Machine-learning estimates, not calculations

## rutile IrO<sub>2</sub>(110) grown on tetragonal SrGa<sub>4</sub>(112)
ML-predicted r2SCAN+rVV10 results
ideal work of separation: 2.97 J/m^2

## tetragonal LaOF(100) grown on rhombohedral CuGaO<sub>2</sub>(01-12)
ML-predicted r2SCAN+rVV10 results
ideal work of separation: 0.84 J/m^2

## TaN-terminated TaN(10−11) (tungsten carbide structure)–Al<sub>3</sub>Sc(111) interface
ML-predicted r2SCAN+rVV10 results
remark: this method has passed no lab check, and failed one on pairs that react
ideal work of separation: 3.04 J/m^2

## bcc Nb(110) grown on triclinic CaGe<sub>2</sub>O<sub>5</sub>(100)
ML-predicted r2SCAN+rVV10 results
remark: this method failed a lab check: work of separation
ideal work of separation: 2.58 J/m^2

## cubic GaN(100) grown on cubic GaSb(100)
ML-predicted r2SCAN+rVV10 results
ideal work of separation: 3.02 J/m^2

## MoSi<sub>2</sub>(101) (molybdenum disilicide type)–Na(110) interface
ML-predicted r2SCAN+rVV10 results
remark: this method has passed no lab check, and failed one on pairs that react
ideal work of separation: 1.5 J/m^2

## P63/mmc Cr2AlC(0001) on Pm-3m MgAg(100)
ML-predicted r2SCAN+rVV10 results
ideal work of separation: 2.87 J/m^2

## TiO<sub>2</sub>(110) (rutile structure)–Ce(111) interface
ML-predicted r2SCAN+rVV10 results
remark: this method failed a lab check: a work of adhesion's change between two substrates
ideal work of separation: 2.78 J/m^2

## bcc W(100) grown on orthorhombic AuSn<sub>4</sub>(010)
ML-predicted r2SCAN+rVV10 results
ideal work of separation: 3.17 J/m^2

## cubic MgAu(110) grown on rhombohedral SrZrN<sub>2</sub>(10-14)
ML-predicted r2SCAN+rVV10 results
remark: this method failed a lab check: work of separation
ideal work of separation: 1.14 J/m^2

## fcc Co(111) grown on hexagonal TaB<sub>2</sub>(10-12)
ML-predicted r2SCAN+rVV10 results
ideal work of separation: 4.11 J/m^2

## P63/mmc WSe2(0001) on Fm-3m CaO(100)
ML-predicted r2SCAN+rVV10 results
ideal work of separation: 0.4 J/m^2

## hexagonal Mg(0001) grown on hexagonal CuS(0001)
ML-predicted r2SCAN+rVV10 results
ideal work of separation: 1.68 J/m^2

## P42/nmc HfO2(100) on P-3m1 Ba3MgNb2O9(11-20)
ML-predicted r2SCAN+rVV10 results
ideal work of separation: 1.78 J/m^2

## cubic ScAl<sub>3</sub>(110) grown on B2 VTc(111)
ML-predicted r2SCAN+rVV10 results
ideal work of separation: 4.35 J/m^2

## cubic GeTe(100) grown on orthorhombic GaO<sub>2</sub>H(100)
ML-predicted r2SCAN+rVV10 results
ideal work of separation: 0.27 J/m^2